Surrogate-model predictions

compound, method, remark, work of separation [J/m²]
Ga4GeO8 (001) (C2/m)/thallium bismuth sulfide (10-14) (R-3m), ML-r2SCAN+rVV10, -, 0.57
LaNi2 (111) (Fd-3m)/TbHg (110) (Pm-3m), ML-r2SCAN+rVV10, -, 2.27
PtSb (10-11) (P63/mmc)/ruthenium dioxide (110) (P42/mnm), ML-r2SCAN+rVV10, -, 1.55
Mo3B2 (110) (P4/mbm)/RbTbSe2 (10-14) (R-3m), ML-r2SCAN+rVV10, this method failed a lab check: work of separation, 1.53
ruthenium (10-10) (P63/mmc)/silver (110) (Fm-3m), ML-r2SCAN+rVV10, -, 2.88
cobalt (100) (Fm-3m)/IrGe4 (10-10) (P3121), ML-r2SCAN+rVV10, -, 3.43
silicon ditelluride (01-11) (P-3m1)/BaSiN2 (010) (Cmce), ML-r2SCAN+rVV10, this method failed a lab check: work of separation, 0.52
P21/c LaTaO4(001) on R-3m Sr3V2O8(01-12), ML-r2SCAN+rVV10, -, 1.86
rhodium (110) (Fm-3m)/tantalum diboride (0001) (P6/mmm), ML-r2SCAN+rVV10, -, 6.06
potassium antimonide (0001) (P63/mmc)/InGaO3 (0001) (P63/mmc), ML-r2SCAN+rVV10, -, 1.19
film of Cu3Au (111) on Si-terminated FeSi-type cobalt monosilicide (111), ML-r2SCAN+rVV10, "this method has passed no lab check, and failed one on pairs that react", 3.02
Fm-3m Cu(111) on Fm-3m YP(100), ML-r2SCAN+rVV10, -, 1.74
barium peroxide (001) (I4/mmm)/BaHfN2 (001) (P4/nmm), ML-r2SCAN+rVV10, -, 0.75
Nb3Si2 (100) (P4/mbm)/Fe3Al2Si4 (010) (Cmcm), ML-r2SCAN+rVV10, -, 4.15
CoAl(110) on OsO2(110) (rutile structure), ML-r2SCAN+rVV10, "this method has passed no lab check, and failed one on pairs that react", 2.89
Sr3SnO (100) (Pm-3m)/FeCo (110) (Pm-3m), ML-r2SCAN+rVV10, -, 2.06
lithium hydride (100) (Fm-3m)/magnesium aluminate (100) (Fd-3m), ML-r2SCAN+rVV10, -, 1.17
P4/mmm NbIr(100) on I-42d MgSiAs2(100), ML-r2SCAN+rVV10, this method failed a lab check: work of separation, 3.16
molybdenum disilicide (101) (I4/mmm)/niobium arsenide (001) (I41md), ML-r2SCAN+rVV10, -, 4.03
lanthanum dihydride (110) (Fm-3m)/BaPdS2 (010) (Cmcm), ML-r2SCAN+rVV10, this method failed a lab check: work of separation, 1.42
YZn (100) (Pm-3m)/AgYTe2 (001) (P-421m), ML-r2SCAN+rVV10, this method failed a lab check: work of separation, 1.33
palladium (100) (Fm-3m)/CaGeN2 (001) (I-42d), ML-r2SCAN+rVV10, this method failed a lab check: work of separation, 2.74
P-6m2 MoC(10-10) on P63/mmc CuScO2(11-20), ML-r2SCAN+rVV10, this method failed a lab check: work of separation, 1.51
film of beryllium (0001) on N-terminated δ-MoN-type molybdenum mononitride (11−20), ML-r2SCAN+rVV10, "this method has passed no lab check, and failed one on pairs that react", 2.45
nickel (100) (Fm-3m)/Sr2Ru3O10 (10-1) (C2/m), ML-r2SCAN+rVV10, -, 3.12
aluminum antimonide (110) (F-43m)/Sr3BiN (100) (Pm-3m), ML-r2SCAN+rVV10, -, 1.2
nickel antimonide (10-11) (P63/mmc)/bismuth oxyselenide (103) (I4/mmm), ML-r2SCAN+rVV10, this method failed a lab check: work of separation, 1.28
I-42d SiO2(001) on C2/m In2Ge2O7(010), ML-r2SCAN+rVV10, -, 2.12
I-42d CuInSe2(110) on Pm-3m Ca3PN(110), ML-r2SCAN+rVV10, -, 1.02
AgMg(110) on NaF(110) (rock salt structure), ML-r2SCAN+rVV10, this method failed a lab check: a work of adhesion's change between two substrates, 0.75
P63/m Nb3Se4(10-10) on Fm-3m PrH2(111), ML-r2SCAN+rVV10, -, 1.38
Ti4O5 (001) (I4/m)/dizirconium silicide (001) (I4/mcm), ML-r2SCAN+rVV10, -, 3.29